Estimates, from a fitted model

Columns: ML-estimated band gap E_g [eV]; ML-estimated bulk modulus [gigapascals]; ML-estimated Debye temperature [K]
RbNdZnTe₃ = 1.74, 21.2, 150
Sb3GeS2 = 0.97, 33.6, 220
RbTa₃(TeS₆)₂ = 1.60, 26.9, 200
PdCBr₂O = 2.42, 10.6, 130
BaPdBr4 = 2.09, 20.3, 130
Sn₄SeBr₆ = 2.47, 21.4, 140
La₁.₆Sm₀.₄Ti₃Ag₂O₁₀ = 3.09, 139, 440
Dy₀.₁RbS₂Y₀.₉ = 3.90, 46.6, 290